Estimates, from a fitted model

Hint: H5CSnN2Cl3 has an ML-estimated χ of 3.64 electron volts.